Estimates, from a fitted model

For each compound: ML-estimated thermal conductivity [W/(m K)]; ML-estimated bulk modulus [gigapascals]; ML-estimated rigidity [GPa]
Nd6FeSe2 = 1.07, 54, 25
La₃MgAlSe₇ = 0.80, 52, 26
AgPO₂ = 1.28, 41, 18
TiC₄Se₄Br = 2.07, 11, 5.8
Ba₀.₆₉La₀.₀₀₁F₂.₃₁ = 1.32, 48, 18
Fe4Ge3Se10 = 2.99, 38, 20
Ca₂FeSbO₆ = 4.18, 170, 90
Ga₃Se₈ = 1.22, 26, 18
Fe₂CO₅ = 7.6, 140, 61
Si2.96Pt0.04S3.71O0.22 = 2.95, 20, 13
H₂C₄N₃IOF₆ = 1.26, 10, 4.4
YNi₄P₁₂ = 8.1, 140, 90
Al0.6B0.4N = 25.2, 230, 150
Pr₃Ga₅O₁₂ = 6.4, 160, 75
BTl2F5 = 0.66, 19, 6.8
Li2Zr3OF12 = 2.33, 71, 37